Surrogate-model predictions (not first-principles results).

Task: estimate the ML-r2SCAN result for Mg2CaAsP in #156.
Answer: static permittivity 13.6

Task: estimate the ML-r2SCAN result for Tl2AgAl3Ti3O12 in P-1.
Answer: electronic permittivity by r2SCAN 3.83

Q: What does ML-r2SCAN give for CaB16N16 in #156?
A: The electronic permittivity by r2SCAN is 4.60.

Q: What does ML-r2SCAN give for CsSbO3 in #148 (at a temperature of 300 K)?
A: The isotopically pure lattice thermal conductivity is 3.9 W/(m K).

Task: estimate the ML-r2SCAN+U result for Bi2AgCo4ClF16 in #1.
Answer: hole mass 19.5 m_e

Q: What does ML-r2SCAN+rVV10 with HSE06 band edges give for ML GaSe in contact with graphite (remark: this method failed a lab check)?
A: The electron barrier is 1.20 eV.

Task: estimate the ML-r2SCAN with HSE06's shift result for Ta0.41W0.29Al0.19Sn0.11O2.4 glass (remark: a learned potential made the glass; this method failed a lab check).
Answer: estimated Tauc gap 4.24 eV

Task: estimate the ML-r2SCAN and r2SCAN+rVV10 result for Zn6Zr3B2O15 in #19.
Answer: static permittivity 14.5

Task: estimate the ML-r2SCAN+rVV10 result for neutral V_Ba in Cu2Ga2SrBaS5 in #1 (Ba-rich).
Answer: defect formation energy 5.54 eV

Q: What does ML-r2SCAN+rVV10 give for Fe(110) on top of ZrSi(210) (remark: this method failed a lab check)?
A: The work of separation is 3.61 J/m².

Q: What does ML-r2SCAN give for WTa2TiTl2O11 in #15?
A: The estimated band gap is 2.08 eV.

Task: estimate the ML model of a calculation of effective masses (r2SCAN on HSE06's structure, without spin-orbit coupling) result for TlBaSnAsO6 in F-43m.
Answer: mean hole mass 1.27 mₑ

Q: What does ML-r2SCAN give for a-SiO2/(La,Sn)Ox/a-HfO2 (La:Sn = 75:25 in the interlayer) (remark: a learned potential made the glass; this method failed a lab check; the HfO2 is largely crystalline)?
A: The threshold shift is -0.525 V.

Task: estimate the ML-r2SCAN result for Ag3P(001) in #59.
Answer: work function 4.59 eV

Task: estimate the ML-r2SCAN+rVV10 with HSE06 band edges result for an orthorhombic Pd2B(010)/trigonal SrMg2Bi2(0001) stack (remark: this method failed a lab check).
Answer: electron barrier 0.68 eV

Q: What does ML-LDA give for GaIrCrTi(0001) in #187?
A: The surface energy is 2.32 J/m².

Task: estimate the ML-r2SCAN+U result for FeY3O6 in #36 (remark: without LO-TO splitting).
Answer: top optical phonon 665 cm⁻¹

Task: estimate the ML-r2SCAN+rVV10 with HSE06 band edges result for monolayer MoSi2N4 on CoSi2(111) (remark: this method failed a lab check).
Answer: electron barrier 1.29 eV

Q: What does ML-HSE06 give for C9H6O7Sr in P-1?
A: The estimated band gap is 4.33 eV.

Q: What does ML-r2SCAN give for TaCr3S6 in #182?
A: The bulk modulus is 82 GPa.

Q: What does ML-r2SCAN with hybrid band edges give for a Zr2Tb2O7 gate dielectric on Si (remark: a learned potential made the glass; this method failed a lab check; 4f levels left out)?
A: The electron barrier is 1.48 eV.

Task: estimate the ML-r2SCAN with hybrid band edges result for amorphous Nb0.7Nd0.3O2.2 on GaN (remark: a learned potential made the glass; this method failed a lab check; 4f levels left out).
Answer: electron barrier 1.11 eV

Task: estimate the ML-HSE06 result for V_C in Sr2C3 in #12 (remark: further charges may be stable).
Answer: transition level above valence band (+1/0) 1.27 eV

Q: What does ML-r2SCAN give for CuTiTe2 in P21/m?
A: The bulk modulus is 56 GPa.